A (011)-oriented surface of SnAl2As (No. 11) was studied in ML-RPBE, where its CH3 adsorption energy (RPBE) equals 0.35 eV. The (11-20) surface of Au4In3Sn3 (P3m1) was studied in ML-r²SCAN, where its r²SCAN ΔE_ads(H) equals 0.19 eV. Within ML-r²SCAN, a (201)-oriented surface of InPd2Mg2 (No. 127) is found to have a r²SCAN ΔE_ads(H) of -0.28 eV. Within an ML model of the study of adsorption in HSE06+D4 (starting from r2SCAN's structures), the (100) surface of AuBiAs (P213) is found to have an energy change on hydrogen adsorption using the HSE06 hybrid functional with Grimme's D4 dispersion of -0.06 eV. Within ML-RPBE, a (11-22)-oriented surface of WSc7N9 (No. 149) is found to have a RPBE adsorption energy of H of -0.80 eV. Within an ML model of the study of adsorption in HSE06+D4 (starting from r2SCAN+rVV10's structures), a (111)-oriented surface of Ru7Mn (No. 225) is found to have an energy change on hydrogen adsorption using the HSE06 hybrid functional with Grimme's D4 dispersion of -0.84 eV. The (001) surface of SnNi2Si (Pmmn) was studied in ML-RPBE, where its RPBE adsorption energy of H equals -0.07 eV. Within an ML model of the study of adsorption in HSE06+D4 (starting from r2SCAN's structures), the (210) surface of Y4OsTe (Pnma) is found to have an adsorption energy E_ads of CO calculated using HSE06 with the D4 dispersion correction of -2.78 eV. Within ML-r²SCAN, a (311)-oriented surface of Au2AgK2 (No. 64) is found to have a r²SCAN ΔE_ads(H) of -0.23 eV. Within ML-BEEF-vdW, on RPBE's structures, a (111)-oriented surface of InZn2Zr (No. 123) is found to have a BEEF-vdW oxygen adsorption energy E_ads of -1.60 eV. A (210)-oriented surface of Zn2HgSi3As6 (No. 33) was studied in an ML model of the study of adsorption in HSE06+D4 (starting from r2SCAN's structures), where its adsorption energy E_ads of CO calculated using HSE06 with the D4 dispersion correction equals -0.59 eV. Within ML-RPBE, the (001) surface of TaBi4As3Te (C2/m) is found to have a CO adsorption energy (RPBE) of -0.02 eV. Within ML-RPBE, a (0001)-oriented surface of SnTi2C (No. 194) is found to have a RPBE adsorption energy of H of -1.28 eV. Within ML-RPBE, a (105)-oriented surface of Cu2Ga4O (No. 139) is found to have a CO adsorption energy (RPBE) of -0.34 eV. Within ML-r²SCAN, the (331) surface of La6Al2N (Fm-3m) is found to have a r²SCAN adsorption energy of CH3 of -0.15 eV. A (010)-oriented surface of Sn2Ag27In7Zn10 (No. 35) was studied in ML-RPBE, where its OH adsorption energy (RPBE) equals 0.22 eV.